Estimates for ideal, clean interfaces

{"formula": "R-3m Ti8C5(0001) on Pm-3m PrB6(111)", "xc": "ML-r2SCAN+rVV10", "W_sep [J m-2]": 4.1}
{"formula": "tetragonal NiSi₃P₄(100)/α-CdP₂(100)", "xc": "ML-r2SCAN+rVV10", "W_sep [J m-2]": 0.8}
{"formula": "monoclinic ZrSe₃(001)/cubic Ca₃SnO(110)", "xc": "ML-r2SCAN+rVV10", "W_sep [J m-2]": 1.2}
{"formula": "cubic CoSi(110)/hexagonal Sm(0001)", "xc": "ML-r2SCAN+rVV10", "W_sep [J m-2]": 3.2}
{"formula": "Fm-3m TiN(100) on Pm-3m LaPd3(111)", "xc": "ML-r2SCAN+rVV10", "W_sep [J m-2]": 1.7}
{"formula": "hexagonal PrBr₃(101̄0)/trigonal BeF₂(101̄0)", "xc": "ML-r2SCAN+rVV10", "W_sep [J m-2]": 0.5}
{"formula": "cubic DyH₂(110)/cubic Sc₃InN(110)", "xc": "ML-r2SCAN+rVV10", "W_sep [J m-2]": 1.7}
{"formula": "cubic AlP(110)/orthorhombic K₂PtS₂(001)", "xc": "ML-r2SCAN+rVV10", "W_sep [J m-2]": 0.3}
{"formula": "bcc Na(100)/trigonal MgAl₂C₂(0001)", "xc": "ML-r2SCAN+rVV10", "remark": "this method failed a lab check: work of separation", "W_sep [J m-2]": 0.4}
{"formula": "cubic KBr(110)/monoclinic Bi₂In₄S₉(001)", "xc": "ML-r2SCAN+rVV10", "W_sep [J m-2]": 0.4}
{"formula": "orthorhombic ScGe(010)/trigonal MgCl₂(0001)", "xc": "ML-r2SCAN+rVV10", "remark": "this method failed a lab check: work of separation", "W_sep [J m-2]": 0.2}
{"formula": "tetragonal InGaP₂(100) [zincblende (110)]/fluorite CaF₂(110)", "xc": "ML-r2SCAN+rVV10", "W_sep [J m-2]": 0.8}
{"formula": "P63/mmc Co(0001) on I4/mcm Ta2Ni(110)", "xc": "ML-r2SCAN+rVV10", "W_sep [J m-2]": 5.1}
{"formula": "monoclinic Co₂Al₉(101)/tetragonal CoSn₂(100)", "xc": "ML-r2SCAN+rVV10", "W_sep [J m-2]": 2.3}
{"formula": "cubic YB₁₂(100)/cubic MgAg(100)", "xc": "ML-r2SCAN+rVV10", "W_sep [J m-2]": 2.5}
{"formula": "C15 NdPt₂(111)/bcc Ta(111)", "xc": "ML-r2SCAN+rVV10", "W_sep [J m-2]": 4}
{"formula": "tetragonal Mo₅Si₃(110)/rhombohedral RbDyO₂(101̄4)", "xc": "ML-r2SCAN+rVV10", "remark": "this method failed a lab check: work of separation", "W_sep [J m-2]": 1.4}
{"formula": "hexagonal Cr₂AlC(0001)/orthorhombic IrSi(101)", "xc": "ML-r2SCAN+rVV10", "W_sep [J m-2]": 4.7}
{"formula": "fcc Al(100)/rhombohedral MgCN₂(011̄2)", "xc": "ML-r2SCAN+rVV10", "remark": "this method failed a lab check: work of separation", "W_sep [J m-2]": 0.4}
{"formula": "C49 ZrSi₂(010)/rhombohedral Bi₂Te₃(0001)", "xc": "ML-r2SCAN+rVV10", "remark": "this method failed a lab check: work of separation", "W_sep [J m-2]": 1.4}
{"formula": "monoclinic BiO₂(100)/cubic BaZrO₃(100)", "xc": "ML-r2SCAN+rVV10", "W_sep [J m-2]": 0.7}
{"formula": "cubic MgPd(110)/rock-salt NaI(100)", "xc": "ML-r2SCAN+rVV10", "remark": "this method failed a lab check: work of separation", "W_sep [J m-2]": 0.5}
{"formula": "tetragonal CoPt(001)/monoclinic NbTe₂(201̄)", "xc": "ML-r2SCAN+rVV10", "W_sep [J m-2]": 1.6}
{"formula": "fcc Rh(111)/fcc Pd(100)", "xc": "ML-r2SCAN+rVV10", "W_sep [J m-2]": 4}
{"formula": "trigonal Pr₂O₂S(0001)/orthorhombic BaSi₂O₅(100)", "xc": "ML-r2SCAN+rVV10", "W_sep [J m-2]": 0.4}
{"formula": "cubic NdSe(100)/hexagonal perovskite Ba₅Nb₄O₁₅(0001)", "xc": "ML-r2SCAN+rVV10", "remark": "this method failed a lab check: work of separation", "W_sep [J m-2]": 1}
{"formula": "Pnma IrGe(011) on Fm-3m Al(100)", "xc": "ML-r2SCAN+rVV10", "W_sep [J m-2]": 2.5}
{"formula": "η′-Cu₆Sn₅(100)/orthorhombic Ti₃B₄(001)", "xc": "ML-r2SCAN+rVV10", "W_sep [J m-2]": 2.7}
{"formula": "cubic ZrMo₂(110)/cubic NaCl(110)", "xc": "ML-r2SCAN+rVV10", "remark": "this method failed a lab check: work of separation", "W_sep [J m-2]": 0.9}
{"formula": "P-1 Nb2Se9(010) on Fm-3m MgO(100)", "xc": "ML-r2SCAN+rVV10", "W_sep [J m-2]": 0.4}
{"formula": "cubic ZrC(100)/orthorhombic VB(111)", "xc": "ML-r2SCAN+rVV10", "W_sep [J m-2]": 3.6}
{"formula": "P63/mmc MoS2(0001) on R-3m Ba3Nb2O8(0001)", "xc": "ML-r2SCAN+rVV10", "W_sep [J m-2]": 0.3}